Estimated by a model fitted to DFT

ML-estimated HSE06 hybrid DFT gives the Mn_{i}-Cl_{i} associate in diamond cubic elemental silicon in Fd-3m an E_bind for Cl_{i}[+1] + Mn_{i}[+1] -> (Cl_{i}-Mn_{i})[+2] (isolated defects minus complex) of 0.53 eV. surrogate HSE06 hybrid DFT gives Ga on Al's site next to Hf on Al's site in rhombohedral LaAlO3 in R-3c an E_bind for n-type limit, EF = Ec (isolated defects minus complex) of 0.08 eV. ML-HSE06 hybrid DFT predicts that the Vac_{Al}-In_{Al} associate in wurtzite aluminium nitride in P63mc has an E_bind for In_{Al}[0] + Vac_{Al}[-2] -> (In_{Al}-Vac_{Al})[-2] (isolated defects minus complex) of 0.16 eV. estimated HSE06 hybrid DFT gives the Mo_{Ga}-Li_{Ga} associate in β-gallium sesquioxide an E_bind for n-type limit, EF = Ec (isolated defects minus complex) of 0.11 eV. estimated r2SCAN meta-GGA predicts that vacancy-assisted diffusion of substitutional Ge on Ca sites in calcium difluoride in Fm-3m (fluorite-type, charge state 0) has a migration barrier of 2.02 eV. surrogate HSE06 hybrid DFT predicts that Y on Hf's site next to interstitial N in monoclinic HfO2 in P21/c has an E_bind for Y_{Hf}[-1] + N_{i}[0] -> (Y_{Hf}-N_{i})[-1] (isolated defects minus complex) of 0.25 eV. estimated HSE06 hybrid DFT gives the Li_{i}-Cl_{C} associate in 4H-carborundum in P63mc (remark: shallow levels aren't counted) a charge-state transition level (+2/+1) under the CBM of 0.84 eV. ML-estimated HSE06 hybrid DFT gives the Mn_{i}-P_{S} associate in 2H-moly disulfide in P63/mmc (remark: shallow levels aren't counted) a charge-state transition level (+1/0) referenced to the VBM of 1.19 eV. ML-HSE06 hybrid DFT gives N on O's site next to interstitial Be in tetragonal SrTiO3 in I4/mcm an E_bind for N_{O}[+5] + Be_{i}[+2] -> (N_{O}-Be_{i})[+7] (isolated defects minus complex) of -0.17 eV. surrogate HSE06 hybrid DFT gives the C_{i}-Mg_{Si} associate in α-quartz silicon(IV) oxide (remark: shallow levels aren't counted) a charge-state transition level (-2/-4) referenced to the VBM of 7.11 eV. ML-predicted HSE06 hybrid DFT predicts that the Li_{Hf}-Be_{Hf} associate in ordered Hf0.5Zr0.5O2 in Pc (alloy in an ordered configuration) has an E_bind for n-type limit, EF = Ec (isolated defects minus complex) of -0.51 eV. ML-estimated HSE06 hybrid DFT predicts that Cl on S's site next to interstitial O in zinc-blende ZnS in F-43m has an E_bind for Cl_{S}[+1] + O_{i}[-2] -> (Cl_{S}-O_{i})[-1] (isolated defects minus complex) of 1.32 eV. surrogate r2SCAN meta-GGA predicts that As migration by the vacancy mechanism in Ru in P63/mmc (hcp, on Ru's site, paired with a vacancy of Ru) has a migration barrier of 1.98 eV. ML-predicted HSE06 hybrid DFT gives the Ni_{i}-Fe_{i} associate in bixbyite diindium trioxide in Ia-3 an E_bind for Fe_{i}[+1] + Ni_{i}[+2] -> (Fe_{i}-Ni_{i})[+3] (isolated defects minus complex) of -0.65 eV. ML-estimated HSE06 hybrid DFT gives a pair made of a vanadium interstitial defect and N on the As site in zinc-blende gallium monoarsenide in F-43m (remark: shallow levels aren't counted) a charge-state transition level (0/-1) referenced to the VBM of 1.26 eV. ML-estimated HSE06 hybrid DFT predicts that the Cu_{i}-C_{Al} associate in α-aluminum(III) oxide in R-3c (remark: shallow levels aren't counted) has a charge-state transition level (0/-2) referenced to the VBM of 5.49 eV. ML-predicted r2SCAN meta-GGA gives vacancy-assisted diffusion of substitutional C on As sites in aluminium arsenide in F-43m (zinc-blende, charge state 0) a migration barrier of 2.61 eV. ML-estimated HSE06 hybrid DFT gives the F_{i}-Vac_{B} associate in cubic boron nitride (remark: shallow levels aren't counted) a charge-state transition level (-2/-3) referenced to the VBM of 4.51 eV. ML-estimated HSE06 hybrid DFT gives the Ti_{In}-Sn_{In} associate in indium gallium zinc oxide in P2/m (alloy in an ordered configuration) an E_bind for Sn_{In}[+1] + Ti_{In}[+1] -> (Sn_{In}-Ti_{In})[+2] (isolated defects minus complex) of -0.31 eV. ML-estimated HSE06 hybrid DFT gives the Sr_{Ge}-C_{Ge} associate in α-germanium (remark: shallow levels aren't counted) a charge-state transition level (0/-1) referenced to the VBM of 0.32 eV. ML-estimated r2SCAN meta-GGA gives Pd hopping between interstitial positions in beryllium monoxide in P63mc (wurtzite, charge state 0) a migration barrier of 0.72 eV. ML-estimated HSE06 hybrid DFT gives the O_{i}-O_{i} associate in zinc-blende cadmium(II) telluride in F-43m (remark: shallow levels aren't counted) a charge-state transition level (+1/0) referenced to the VBM of 0.04 eV. ML-HSE06 hybrid DFT gives the O_{Zr}-Nb_{Zr} associate in monoclinic zirconium(IV) oxide (remark: shallow levels aren't counted) a charge-state transition level (+2/+1) referenced to the VBM of 1.3 eV. surrogate HSE06 hybrid DFT predicts that the Zr_{In}-Be_{Ga} associate in CuAu-type In0.5Ga0.5As (alloy in an ordered configuration) has an E_bind for neutral defects (isolated defects minus complex) of 0.88 eV.